These calculated values have been blurred a little, so none is exact

According to approximate HSE06, substitutional Al on the Si site with Sn at a site normally held by Si as its nearest neighbour in alpha-quartz SiO2 [P3221] has a +1/0 ionization level above the VBM of 0.3 eV.

At the approximate HSE06 level, a complex of a Ca atom occupying an Al site and Ga at an Al site in 2H-AlN shows an energy of the +1/0 transition above the valence band top of 0.77 eV.

According to approximate HSE06, a complex of substitutional lanthanum on the hafnium sublattice and tantalum at a hafnium site in polar orthorhombic HfO2 [Pca21] has a transition level above valence band (+1/0) of 0.46 eV.

At the approximate HSE06 level, Au on the Si sublattice immediately neighbouring the F_i defect in silicon shows a thermodynamic +2/+1 level above the valence band of 0.49 eV.

At the approximate HSE06 level, B substituting for N next to N substituting for B in bulk hexagonal BN shows a transition level above valence band (0/-2) of 2.89 eV.

According to approximate HSE06, N on O's site next to Ta on Zr's site in monoclinic ZrO2 has a thermodynamic charge transition level (0/-1) from the valence band of 4.84 eV.

According to approximate HSE06, the N_O substitutional defect next to a single Nb atom replacing Sn in rutile SnO2 [P42/mnm] has a transition level above valence band (+1/0) of 1.45 eV.

According to approximate HSE06, S on N's site next to a vacancy of Ga in wurtzite GaN (remark: S_N–v_Ga can rearrange into a lower defect) has a +1/0 thermodynamic level (from VBM) of 0.77 eV.